Machine-learning estimates, not calculations

Task: estimate the ML-predicted r2SCAN+rVV10 result for WC(112̄0) on top of Hf₃AlN(001).
Answer: work of separation W_sep 4.23 J m-2

Task: estimate the ML-predicted r2SCAN+rVV10 result for Nb₃Pt(111) on top of Mo₃Ge(111).
Answer: work of separation W_sep 5.37 J m-2

Task: estimate the ML-predicted r2SCAN+rVV10 result for BiPO₄(0001) on top of PbF₂(111).
Answer: work of separation W_sep 0.77 J m-2

Q: What does ML-predicted r2SCAN+rVV10 give for monoclinic MoO₂(100) on top of TmAu(111)?
A: The work of separation W_sep is 2.72 J m-2.

Q: What does ML-predicted r2SCAN+rVV10 give for Al(111) on TiB(210) (FeB structure) (remark: this method has passed no lab check, and failed one on pairs that react)?
A: The work of separation W_sep is 3.43 J m-2.

Q: What does ML-predicted r2SCAN+rVV10 give for CoPt(001) on top of ScTe(101̄0)?
A: The work of separation W_sep is 1.69 J m-2.

Task: estimate the ML-predicted r2SCAN+rVV10 result for Mo₂B(101) on top of ZrMo₂(110).
Answer: work of separation W_sep 6.01 J m-2

Q: What does ML-predicted r2SCAN+rVV10 give for P-3m1 SiTe2(01-11) on Pm-3m HfIr3(100)?
A: The work of separation W_sep is 4.09 J m-2.

Task: estimate the ML-predicted r2SCAN+rVV10 result for I4/mmm Hf3Te2(001) on Pm-3m Cu3Au(110).
Answer: work of separation W_sep 1.04 J m-2

Q: What does ML-predicted r2SCAN+rVV10 give for P63/mcm Zr5Al3C(10-11) on Pmmn RuB2(100)?
A: The work of separation W_sep is 4.37 J m-2.

Q: What does ML-predicted r2SCAN+rVV10 give for Pd₄Se(100) on top of Re(101̄1)?
A: The work of separation W_sep is 5.14 J m-2.

Q: What does ML-predicted r2SCAN+rVV10 give for Nb₃Te(111) on top of NbSe₂(0001)?
A: The work of separation W_sep is 2.1 J m-2.